Estimates, from a fitted model

Right, the ML-estimated thermal conductivity of sodium cobalt bismuth oxide (NaCo2Bi5O10) is 2.88 W/(m K). Right, the ML-estimated thermal conductivity of AuVAs is 0.92 W/(m K).